Compound  Functional  Remark  Threshold shift [V]
amorphous SiO₂/HfO₂ with a mixed-oxide dipole layer (75% Yb, 25% Hg)  ML-r2SCAN  a learned potential made the glass; this method failed a lab check; the HfO2 is largely crystalline  -0.550
amorphous SiO2/HfO2 with an oxide layer of 75% Ag and 25% In  ML-r2SCAN  a learned potential made the glass; this method failed a lab check; the HfO2 is largely crystalline  -0.812
amorphous SiO₂/HfO₂ with a mixed-oxide dipole layer (50% Ac, 50% Ga)  ML-r2SCAN  a learned potential made the glass; this method failed a lab check; the HfO2 is largely crystalline  -0.366
amorphous SiO₂/HfO₂ with a mixed-oxide dipole layer (75% Ta, 25% P)  ML-r2SCAN  a learned potential made the glass; this method failed a lab check; the HfO2 is largely crystalline  -0.307
amorphous SiO2/HfO2 with an oxide layer of 75% Li and 25% Ge  ML-r2SCAN  a learned potential made the glass; this method failed a lab check; the HfO2 is largely crystalline  -0.713
amorphous SiO₂/HfO₂ with a mixed-oxide dipole layer (75% Ce, 25% Sn)  ML-r2SCAN  a learned potential made the glass; this method failed a lab check; the HfO2 is largely crystalline  -0.416
amorphous SiO₂/HfO₂ with a mixed-oxide dipole layer (75% Y, 25% Al)  ML-r2SCAN  a learned potential made the glass; this method failed a lab check; the HfO2 is largely crystalline  -0.288
amorphous SiO2/HfO2 with an oxide layer of 75% Y and 25% Ce  ML-r2SCAN  a learned potential made the glass; this method failed a lab check; the HfO2 is largely crystalline  -0.442
amorphous SiO₂/HfO₂ with a mixed-oxide dipole layer (75% Tb, 25% Sc)  ML-r2SCAN  a learned potential made the glass; this method failed a lab check; the HfO2 is largely crystalline  -0.359
amorphous SiO2/HfO2 with an oxide layer of 50% Pb and 50% W  ML-r2SCAN  a learned potential made the glass; this method failed a lab check; the HfO2 is largely crystalline  -0.580
amorphous SiO₂/HfO₂ with a mixed-oxide dipole layer (50% Pa, 50% Y, 3.6×10¹⁴ cations/cm²)  ML-r2SCAN  a learned potential made the glass; this method failed a lab check; the HfO2 is largely crystalline  -0.200
amorphous SiO2/HfO2 with an oxide layer of 50% P and 50% Rb  ML-r2SCAN  a learned potential made the glass; this method failed a lab check; the HfO2 is largely crystalline  -1.192
amorphous SiO₂/HfO₂ with a mixed-oxide dipole layer (50% Be, 50% Tm)  ML-r2SCAN  a learned potential made the glass; this method failed a lab check; the HfO2 is largely crystalline  -0.133
amorphous SiO2/HfO2 with an oxide layer of 75% Ce and 25% V  ML-r2SCAN  a learned potential made the glass; this method failed a lab check; the HfO2 is largely crystalline  -0.469
amorphous SiO₂/HfO₂ with a mixed-oxide dipole layer (75% W, 25% Mg)  ML-r2SCAN  a learned potential made the glass; this method failed a lab check; the HfO2 is largely crystalline  -0.194
amorphous SiO₂/HfO₂ with a mixed-oxide dipole layer (75% Yb, 25% Zr)  ML-r2SCAN  a learned potential made the glass; this method failed a lab check; the HfO2 is largely crystalline  -0.199
amorphous SiO₂/HfO₂ with a mixed-oxide dipole layer (75% Nb, 25% Ti)  ML-r2SCAN  a learned potential made the glass; this method failed a lab check; the HfO2 is largely crystalline  -0.198
amorphous SiO₂/HfO₂ with a dipole layer of Pa oxide  ML-r2SCAN  a learned potential made the glass; this method failed a lab check; the HfO2 is largely crystalline  -0.213
amorphous SiO₂/HfO₂ with a mixed-oxide dipole layer (50% Ba, 50% Li)  ML-r2SCAN  a learned potential made the glass; this method failed a lab check; the HfO2 is largely crystalline  -1.199
amorphous SiO2/HfO2 with an oxide layer of 50% Gd and 50% B  ML-r2SCAN  a learned potential made the glass; this method failed a lab check; the HfO2 is largely crystalline  -0.312
amorphous SiO₂/HfO₂ with a mixed-oxide dipole layer (50% Al, 50% U)  ML-r2SCAN  a learned potential made the glass; this method failed a lab check; the HfO2 is largely crystalline  -0.010
amorphous SiO₂/HfO₂ with a mixed-oxide dipole layer (75% Ra, 25% Ho)  ML-r2SCAN  a learned potential made the glass; this method failed a lab check; the HfO2 is largely crystalline  -0.929
amorphous SiO2/HfO2 with an oxide layer of 50% La and 50% Tl, at 10.9×10¹⁴ cations/cm²  ML-r2SCAN  a learned potential made the glass; this method failed a lab check; the HfO2 is largely crystalline  -0.916
amorphous SiO₂/HfO₂ with a mixed-oxide dipole layer (50% C, 50% Y)  ML-r2SCAN  a learned potential made the glass; this method failed a lab check; the HfO2 is largely crystalline  -0.421